Estimates from a network trained on simulations for possibly hypothetical materials (not simulated directly)

Al3Sc(111) on PbF2(111) by ML-r2SCAN+rVV10 with HSE06 band edges => barrier height ΦBn 1.86 eV
Y(0001) on β-silicon nitride-type Si3N4(10−10) by ML-r2SCAN+rVV10 with HSE06 band edges => barrier height ΦBn 3.01 eV
Pd(111) on CaTiO3(100) by ML-r2SCAN+rVV10 with HSE06 band edges => barrier height ΦBn 0.63 eV
Ni(111) on CaTiO3(001) by ML-r2SCAN+rVV10 with HSE06 band edges => barrier height ΦBn 0.29 eV
In(101) on CaSnO3(001) by ML-r2SCAN+rVV10 with HSE06 band edges => barrier height ΦBn 0.63 eV
Co(0001) on LaScO3(010) by ML-r2SCAN+rVV10 with HSE06 band edges => barrier height ΦBn 3.00 eV
Cd(0001) on Sc2O3(110) (bixbyite structure) by ML-r2SCAN+rVV10 with HSE06 band edges => barrier height ΦBn 2.18 eV
Ag(111) on quartz-type SiO2(0001) by ML-r2SCAN+rVV10 with HSE06 band edges => barrier height ΦBn 2.22 eV
Bi(0001) on Sc2Si2O7(110) by ML-r2SCAN+rVV10 with HSE06 band edges => barrier height ΦBn 2.08 eV
Os(0001) on TiO2-terminated BaTiO3(001) by ML-r2SCAN+rVV10 with HSE06 band edges => barrier height ΦBn 0.19 eV
CuZn(110) on LiAlO2(100) by ML-r2SCAN+rVV10 with HSE06 band edges => barrier height ΦBn 2.64 eV
W(110) on Bi2O3(010) by ML-r2SCAN+rVV10 with HSE06 band edges => barrier height ΦBn 1.04 eV
Co(0001) on HfGeO4(112) by ML-r2SCAN+rVV10 with HSE06 band edges => barrier height ΦBn 2.81 eV
Pd(001) on V2O5(001) (shcherbinaite structure) by ML-r2SCAN+rVV10 with HSE06 band edges => barrier height ΦBn 0.54 eV
Rh(111) on Cu2O(111) by ML-r2SCAN+rVV10 with HSE06 band edges => barrier height ΦBn 1.09 eV
TiN(001) on HfGeO4(112) (scheelite structure) by ML-r2SCAN+rVV10 with HSE06 band edges => barrier height ΦBn 2.24 eV
Ga(010) on MgF2(110) by ML-r2SCAN+rVV10 with HSE06 band edges => barrier height ΦBn 2.93 eV
Au(001) on CaMoO4(001) by ML-r2SCAN+rVV10 with HSE06 band edges => barrier height ΦBn 1.03 eV
Sn(100) on InTaO4(010) by ML-r2SCAN+rVV10 with HSE06 band edges => barrier height ΦBn 1.79 eV
CuZn(110) on ZrO2-terminated BaZrO3(001) by ML-r2SCAN+rVV10 with HSE06 band edges => barrier height ΦBn 1.75 eV
Pt3Sn(111) on YF3(010) (β-YF3 structure) by ML-r2SCAN+rVV10 with HSE06 band edges => barrier height ΦBn 4.38 eV
In(101) on Y2SiO5(001) by ML-r2SCAN+rVV10 with HSE06 band edges => barrier height ΦBn 2.80 eV
Ni(001) on KCl(110) by ML-r2SCAN+rVV10 with HSE06 band edges => barrier height ΦBn 2.26 eV
K(110) on β-gallia-type Ga2O3(010) by ML-r2SCAN+rVV10 with HSE06 band edges => barrier height ΦBn 0.51 eV
Ti(0001) on BeO(11−20) by ML-r2SCAN+rVV10 with HSE06 band edges => barrier height ΦBn 4.50 eV
V(110) on YAlO3(100) by ML-r2SCAN+rVV10 with HSE06 band edges => barrier height ΦBn 2.53 eV
Ir(111) on LaInO3(010) (orthorhombic perovskite structure) by ML-r2SCAN+rVV10 with HSE06 band edges => barrier height ΦBn 2.16 eV
Ru(0001) on YF3(111) by ML-r2SCAN+rVV10 with HSE06 band edges => barrier height ΦBn 4.17 eV
Re(0001) on tetragonal zirconia-type HfO2(101) by ML-r2SCAN+rVV10 with HSE06 band edges => barrier height ΦBn 2.38 eV
Au(111) on Zr-ended CaZrO3(010) (orthorhombic perovskite structure) by ML-r2SCAN+rVV10 with HSE06 band edges => barrier height ΦBn 2.96 eV
Zn(0001) on Al2SiO5(101) by ML-r2SCAN+rVV10 with HSE06 band edges => barrier height ΦBn 2.52 eV
NiAl(110) on LiNbO3(11−20) (lithium niobate structure) by ML-r2SCAN+rVV10 with HSE06 band edges => barrier height ΦBn 0.75 eV